Li3CaCuTe3 (space group P21/m), interstitial Te / ML-r2SCAN+rVV10 with HSE06 band edges (remark: further charges may be stable) / (+/0) charge transition level below the CBM: 2.06 eV
BaCaTe4 (space group P4/nbm), I on Te's site / ML-DD-RSH-CAM (remark: further charges may be stable) / (+/0) charge transition level below the CBM: 0.82 eV
WMoSe4 (space group P-6m2), Fe on W's site / ML-r2SCAN+rVV10 with HSE06 band edges (remark: further charges may be stable) / (+/0) charge transition level below the CBM: 1.17 eV
Al2CS (space group P-4m2), Au on Al's site / ML-HSE06 (remark: further charges may be stable) / (+/0) charge transition level below the CBM: 0.60 eV
full-Heusler Fe₂TiSi, O_Si center / ML-r2SCAN with HSE06 band edges (remark: further charges may be stable) / (+/0) charge transition level below the CBM: 1.14 eV
gallium fluoride (space group Pnma, no. 62), Si_Ga center / ML-HSE06 (remark: further charges may be stable) / (+/0) charge transition level below the CBM: 0.81 eV
Bi₃SbS₄ (space group P4̄3m, no. 215), F_S center / ML-r2SCAN with HSE06 band edges (remark: further charges may be stable) / (+/0) charge transition level below the CBM: 0.00 eV
Ba12Zn4Sn8S7O21F8 (space group P21/c), Dy on Ba's site / ML-r2SCAN with HSE06 band edges (remark: further charges may be stable; 4f levels left out) / (+/0) charge transition level below the CBM: 0.16 eV
Cd₂ZnSe₃ (space group Imm2, no. 44), In_Cd center / ML-HSE06 (remark: further charges may be stable) / (+/0) charge transition level below the CBM: 0.00 eV
ZnBeSi₂N₄ (space group I4̄, no. 82), Ni_Zn center / ML-HSE06 (remark: further charges may be stable) / (+/0) charge transition level below the CBM: 3.49 eV
copper cadmium germanium sulfide (space group Pmn2₁, no. 31), In_Cd center / ML-DD-RSH-CAM (remark: further charges may be stable) / (+/0) charge transition level below the CBM: 0.20 eV
Ba2P2O7 (space group C2/m), O vacancy / ML-HSE06 (remark: further charges may be stable) / (+/0) charge transition level below the CBM: 4.11 eV
Sr6ScAl(BO3)6 (space group R-3), C on B's site / ML-r2SCAN with HSE06 band edges (remark: further charges may be stable) / (+/0) charge transition level below the CBM: 2.71 eV
CaSnN₂ (space group I4̄2d, no. 122), Sn_N center / ML-r2SCAN with HSE06 band edges (remark: further charges may be stable) / (+/0) charge transition level below the CBM: 0.88 eV
columbite magnesium niobate, Nbᵢ center / ML-DD-RSH-CAM (remark: further charges may be stable) / (+/0) charge transition level below the CBM: 1.76 eV
Sr₂GaAlSe₅ (space group Cmc2₁, no. 36), F_Se center / ML-r2SCAN+rVV10 with HSE06 band edges (remark: further charges may be stable) / (+/0) charge transition level below the CBM: 0.02 eV